Estimated by a model fitted to DFT

[surrogate r²SCAN+rVV10] P4/nmm LaOCl(001) on P63/mmc CuAlO2(10-10): ideal work of separation (W_sep) = 0.3 J/m2
[surrogate r²SCAN+rVV10] Zr2Si (101) (I4/mcm) grown on Ta3B2 (110) (P4/mbm): ideal work of separation (W_sep) = 4.6 J/m2
[surrogate r²SCAN+rVV10] TiAlN2 (110) (P4/mmm) [rock salt (100)] grown on Te (10-10) (P3121) (remark: this method failed a lab check: work of separation): ideal work of separation (W_sep) = 0.8 J/m2
[surrogate r²SCAN+rVV10] Ni3Si (111) (Pm-3m) grown on Pt (110) (Fm-3m): ideal work of separation (W_sep) = 4.1 J/m2
[surrogate r²SCAN+rVV10] Li2AgSb (110) (F-43m) grown on CaIr2P2 (10-10) (P3221): ideal work of separation (W_sep) = 1.5 J/m2
[surrogate r²SCAN+rVV10] LaGa2 (10-12) (P6/mmm) grown on TiO2 (100) (P42/mnm) (remark: this method failed a lab check: work of separation): ideal work of separation (W_sep) = 1.4 J/m2
[surrogate r²SCAN+rVV10] SrPd2 (111) (Fd-3m) grown on TiSi2 (001) (Fddd): ideal work of separation (W_sep) = 2.3 J/m2
[surrogate r²SCAN+rVV10] MgAu (100) (Pm-3m) grown on ZnGa2Te4 (100) (I-4) (remark: this method failed a lab check: work of separation): ideal work of separation (W_sep) = 1 J/m2